Surrogate-model predictions

We ran estimated DFT-HSE06 on Fe on Al's site next to Ga on Al's site in alpha-Al2O3 (R-3c) and found that its binding energy E<sub>b</sub> for Fe<sub>Al</sub><sup>2-</sup> + Ga<sub>Al</sub><sup>2-</sup> ⇌ (Fe<sub>Al</sub>-Ga<sub>Al</sub>)<sup>4-</sup> (positive = bound) is -0.99 eV.
We ran surrogate DFT-HSE06 on P on Ce's site next to a vacancy of O in ceria (CeO2) (Fm-3m) and found that its binding energy E<sub>b</sub> for P<sub>Ce</sub><sup>-</sup> + v<sub>O</sub><sup>0</sup> + e⁻ ⇌ (P<sub>Ce</sub>-v<sub>O</sub>)<sup>2-</sup> (positive = bound) is 0.98 eV.
We ran ML-DFT-HSE06 on Pd on Si's site next to a vacancy of Si in diamond cubic Si (Fd-3m) and found that its binding energy E<sub>b</sub> for Pd<sub>Si</sub><sup>-</sup> + v<sub>Si</sub><sup>-</sup> ⇌ (Pd<sub>Si</sub>-v<sub>Si</sub>)<sup>2-</sup> (positive = bound) is 3.11 eV.
When the As–F complex (As<sub>Ge</sub>–F<sub>Ge</sub>) in Ge is calculated with ML-DFT-HSE06, the binding energy E<sub>b</sub> for As<sub>Ge</sub><sup>+</sup> + F<sub>Ge</sub><sup>+</sup> ⇌ (As<sub>Ge</sub>-F<sub>Ge</sub>)<sup>2+</sup> (positive = bound) is 0.8 eV.
We ran ML-estimated DFT-HSE06 on the As–Lu complex (As<sub>Ga</sub>–Lu<sub>Ga</sub>) in monoclinic Ga<sub>2</sub>O<sub>3</sub> and found that its binding energy E<sub>b</sub> for As<sub>Ga</sub><sup>0</sup> + Lu<sub>Ga</sub><sup>0</sup> ⇌ (As<sub>Ga</sub>-Lu<sub>Ga</sub>)<sup>0</sup> (positive = bound) is 0.16 eV.
When the Cd–Si complex (Cd<sub>Al</sub>–Si<sub>Al</sub>) in AlN is calculated with ML-DFT-HSE06, the binding energy E<sub>b</sub> for p-type limit, E<sub>F</sub> = E<sub>v</sub> (positive = bound) is 0.04 eV.
We ran ML-DFT-HSE06 on the In–Na complex (In<sub>B</sub>–Na<sub>i</sub>) in hexagonal BN and found that its binding energy E<sub>b</sub> for In<sub>B</sub><sup>0</sup> + Na<sub>i</sub><sup>0</sup> ⇌ (In<sub>B</sub>-Na<sub>i</sub>)<sup>0</sup> (positive = bound) is 1.93 eV.
When the B–P complex (B<sub>W</sub>–P<sub>W</sub>) in 2H-WSe<sub>2</sub> is calculated with ML-estimated DFT-HSE06, the binding energy E<sub>b</sub> for B<sub>W</sub><sup>2-</sup> + P<sub>W</sub><sup>-</sup> ⇌ (B<sub>W</sub>-P<sub>W</sub>)<sup>3-</sup> (positive = bound) is -0.51 eV.
We ran surrogate DFT-HSE06 on the B–vacancy complex (B<sub>Ca</sub>–v<sub>F</sub>) in fluorite CaF<sub>2</sub> and found that its binding energy E<sub>b</sub> for B<sub>Ca</sub><sup>2-</sup> + v<sub>F</sub><sup>-</sup> ⇌ (B<sub>Ca</sub>-v<sub>F</sub>)<sup>3-</sup> (positive = bound) is 0.63 eV.
When the O–Cl complex (O<sub>As</sub>–Cl<sub>i</sub>) in cubic BAs is calculated with ML-estimated DFT-HSE06, the binding energy E<sub>b</sub> for O<sub>As</sub><sup>0</sup> + Cl<sub>i</sub><sup>0</sup> ⇌ (O<sub>As</sub>-Cl<sub>i</sub>)<sup>0</sup> (positive = bound) is 2.24 eV.
We ran ML-estimated DFT-HSE06 on the Fe–N complex (Fe<sub>i</sub>–N<sub>i</sub>) in monoclinic HfO<sub>2</sub> and found that its binding energy E<sub>b</sub> for Fe<sub>i</sub><sup>3+</sup> + N<sub>i</sub><sup>2+</sup> ⇌ (Fe<sub>i</sub>-N<sub>i</sub>)<sup>5+</sup> (positive = bound) is -0.99 eV.
We ran ML-DFT-HSE06 on the La–Zn complex (La<sub>Hf</sub>–Zn<sub>Hf</sub>) in HfZrO<sub>4</sub> (Pc) (ordered alloy structure) and found that its binding energy E<sub>b</sub> for E<sub>F</sub> = E<sub>v</sub> + E<sub>g</sub>/2 (positive = bound) is -0.03 eV.
When Ga on Al's site next to Mg on Al's site in zinc-blende AlAs (F-43m) is calculated with ML-DFT-HSE06, the binding energy E<sub>b</sub> for E<sub>F</sub> = E<sub>v</sub> + E<sub>g</sub>/2 (positive = bound) is 0 eV.
When the Pt–S complex (Pt<sub>Si</sub>–S<sub>Si</sub>) in zinc-blende SiGe (ordered alloy structure) is calculated with ML-estimated DFT-HSE06, the binding energy E<sub>b</sub> for p-type limit, E<sub>F</sub> = E<sub>v</sub> (positive = bound) is 0.1 eV.
We ran ML-predicted DFT-HSE06 on the Sc–Zn complex (Sc<sub>Si</sub>–Zn<sub>Si</sub>) in beta-Si<sub>3</sub>N<sub>4</sub> (P6<sub>3</sub>/m) and found that its binding energy E<sub>b</sub> for Sc<sub>Si</sub><sup>+</sup> + Zn<sub>Si</sub><sup>0</sup> ⇌ (Sc<sub>Si</sub>-Zn<sub>Si</sub>)<sup>+</sup> (positive = bound) is 0.84 eV.
When Al on Si's site next to Ta on Si's site in ZrSiO4 (I41/amd) is calculated with surrogate DFT-HSE06, the binding energy E<sub>b</sub> for Al<sub>Si</sub><sup>-</sup> + Ta<sub>Si</sub><sup>-</sup> ⇌ (Al<sub>Si</sub>-Ta<sub>Si</sub>)<sup>2-</sup> (positive = bound) is -0.13 eV.
We ran estimated DFT-HSE06 on the P–Y complex (P<sub>O</sub>–Y<sub>In</sub>) in InGaZnO<sub>4</sub> (P2/m) (ordered alloy structure) and found that its binding energy E<sub>b</sub> for P<sub>O</sub><sup>+</sup> + Y<sub>In</sub><sup>0</sup> ⇌ (P<sub>O</sub>-Y<sub>In</sub>)<sup>+</sup> (positive = bound) is 0.08 eV.
When the Cu–Be complex (Cu<sub>In</sub>–Be<sub>i</sub>) in InP is calculated with surrogate DFT-HSE06, the binding energy E<sub>b</sub> for Cu<sub>In</sub><sup>2-</sup> + Be<sub>i</sub><sup>2+</sup> ⇌ (Cu<sub>In</sub>-Be<sub>i</sub>)<sup>0</sup> (positive = bound) is 2.04 eV.
When the Be–Li complex (Be<sub>C</sub>–Li<sub>i</sub>) in cubic diamond (C) is calculated with ML-predicted DFT-HSE06, the binding energy E<sub>b</sub> for p-type limit, E<sub>F</sub> = E<sub>v</sub> (positive = bound) is 2.08 eV.
When the Ge–O complex (Ge<sub>Mo</sub>–O<sub>S</sub>) in 2H-MoS<sub>2</sub> (P6<sub>3</sub>/mmc) is calculated with ML-predicted DFT-HSE06, the binding energy E<sub>b</sub> for Ge<sub>Mo</sub><sup>2-</sup> + O<sub>S</sub><sup>0</sup> ⇌ (Ge<sub>Mo</sub>-O<sub>S</sub>)<sup>2-</sup> (positive = bound) is 0.19 eV.
When the In–Na complex (In<sub>Ga</sub>–Na<sub>Ga</sub>) in GaP is calculated with ML-estimated DFT-HSE06, the binding energy E<sub>b</sub> for In<sub>Ga</sub><sup>0</sup> + Na<sub>Ga</sub><sup>0</sup> ⇌ (In<sub>Ga</sub>-Na<sub>Ga</sub>)<sup>0</sup> (positive = bound) is 0.1 eV.
When Fe on Si's site next to Y on Si's site in α-quartz SiO2 (P3221) is calculated with estimated DFT-HSE06, the binding energy E<sub>b</sub> for neutral pair from neutral constituents (positive = bound) is 1.04 eV.
We ran ML-predicted DFT-HSE06 on the Br–O complex (Br<sub>S</sub>–O<sub>S</sub>) in zinc-blende ZnS and found that its binding energy E<sub>b</sub> for Br<sub>S</sub><sup>+</sup> + O<sub>S</sub><sup>0</sup> ⇌ (Br<sub>S</sub>-O<sub>S</sub>)<sup>+</sup> (positive = bound) is 0.17 eV.
When the F–S complex (F<sub>As</sub>–S<sub>As</sub>) in GaAs is calculated with estimated DFT-HSE06, the binding energy E<sub>b</sub> for p-type limit, E<sub>F</sub> = E<sub>v</sub> (positive = bound) is -0.31 eV.
We ran surrogate DFT-HSE06 on the Cu–Nb complex (Cu<sub>Ge</sub>–Nb<sub>Ge</sub>) in quartz-type GeO<sub>2</sub> and found that its binding energy E<sub>b</sub> for Fermi level at the host's own trapped hole's level (positive = bound) is 0.01 eV.
When Au on C's site next to N on C's site in 4H-SiC (P63mc) is calculated with estimated DFT-HSE06, the binding energy E<sub>b</sub> for Au<sub>C</sub><sup>-</sup> + N<sub>C</sub><sup>+</sup> ⇌ (Au<sub>C</sub>-N<sub>C</sub>)<sup>0</sup> (positive = bound) is 0.98 eV.
We ran ML-estimated DFT-HSE06 on the As–Re complex (As<sub>N</sub>–Re<sub>Ga</sub>) in GaN and found that its binding energy E<sub>b</sub> for p-type limit, E<sub>F</sub> = E<sub>v</sub> (positive = bound) is -0.01 eV.
We ran ML-DFT-HSE06 on the Re–F complex (Re<sub>In</sub>–F<sub>i</sub>) in c-In<sub>2</sub>O<sub>3</sub> and found that its binding energy E<sub>b</sub> for Fermi level at the host's own trapped hole's level (positive = bound) is -1.11 eV.
When the Hf–H complex (Hf<sub>Zn</sub>–H<sub>i</sub>) in ZnO is calculated with surrogate DFT-HSE06, the binding energy E<sub>b</sub> for E<sub>F</sub> = E<sub>v</sub> + E<sub>g</sub>/2 (positive = bound) is -0.91 eV.
When the Sr–vacancy complex (Sr<sub>Zn</sub>–v<sub>Zn</sub>) in ZnTe is calculated with surrogate DFT-HSE06, the binding energy E<sub>b</sub> for E<sub>F</sub> = E<sub>v</sub> + E<sub>g</sub>/2 (positive = bound) is 0.31 eV.
When the Nb–Zr complex (Nb<sub>Ti</sub>–Zr<sub>Ti</sub>) in anatase TiO<sub>2</sub> (I4<sub>1</sub>/amd) is calculated with ML-predicted DFT-HSE06, the binding energy E<sub>b</sub> for neutral pair from neutral constituents (positive = bound) is -0.04 eV.
We ran surrogate DFT-HSE06 on Sn on W's site next to Ta on W's site in 2H-WS2 (P63/mmc) and found that its binding energy E<sub>b</sub> for Sn<sub>W</sub><sup>0</sup> + Ta<sub>W</sub><sup>-</sup> ⇌ (Sn<sub>W</sub>-Ta<sub>W</sub>)<sup>-</sup> (positive = bound) is -0.11 eV.